Estimates, from a fitted model

For each compound: ML-estimated elastic constant C11 [GPa]; ML-estimated tensile modulus [GPa]; ML-estimated highest zone-center phonon frequency [cm⁻¹]; ML-estimated volume modulus [GPa]; ML-estimated atomic volume [Å³]
K0.4Rb0.6F | 60, 37.4, 205, 29.6, 21.1
CeMg2ZnH9 | 98, 87, 1870, 50, 9.67
SbVW | 231, 171, 287, 151, 17.50
Dy0.6Ca0.4 | 39.7, 33.4, 146, 27.2, 36.6
Os0.95Rh0.05 | 712, 633, 232, 397, 14.04
EuRu4As12 | 219, 170, 311, 127, 18.30
K4Ag | 8.0, 5.4, 135, 5.9, 56.7
CoPtIr5 | 485, 405, 220, 321, 13.96